Machine-learning estimates for materials that may not exist (not calculations).

| crystal | symmetry | theory | conduction-band effective mass [m0] |
|---|---|---|---|
| C20H24 | #148 | ML-r²SCAN+rVV10 | 2.5 |